MgZrSiON glass (32.5 at.% Mg, 10.5 at.% Zr, 2.7 at.% Si, 44.4 at.% O and 9.8 at.% N) by ML-r2SCAN+rVV10 (remark: a learned potential made the glass) => elastic modulus (E) 130 GPa
MgCdSi2P4 [I-4], As_{Si} center by ML-hybrid DFT (HSE06) (remark: further charges may be stable) => ε(+1/0) − Ev 1.72 eV
monolayer MoS2 on HfN(100) by ML-r2SCAN+rVV10 => unrelaxed interfacial cleavage energy 1.52 J/m²
Pt3Pr7 [P63mc], Pt/Pr site exchange, charge: 0 by ML-DFT (r2SCAN) => swap energy ΔE_swap for two nearby atoms 2.78 eV